Neural-network predictions for real and hypothetical materials (not simulated directly):

Sr6Ca3Sc2Te11S in P-1
functional: ML-DFT-HSE06
estimated band gap: 1.92 eV

Ba2SrLa3As6Se18 in P4mm, #99
functional: ML-DFT-HSE06
estimated band gap: 0.00 eV

SrNi2AsN in P4/mnc, #128
functional: ML-DFT-HSE06
estimated band gap: 0.00 eV

Na8HfZrS8 (sodium hafnium zirconium sulfide) in P-1, #2
functional: ML-DFT-HSE06
estimated band gap: 3.12 eV

Ca2P2O6 in P-1, #2
functional: ML-GW (G0W0 from r²SCAN)
estimated band gap: 8.24 eV

K2PrSi21SbS16 in C2
functional: ML-DD-r²SCANH with spin-orbit coupling
remark: 4f levels left out
estimated band gap: 2.05 eV

LiAlBi2Sb2Pd2O14 in P-1
functional: ML-DFT-HSE06
estimated band gap: 2.38 eV

Sr2Sc2GeSeF12 in Imma
functional: ML-DFT-HSE06
estimated band gap: 3.99 eV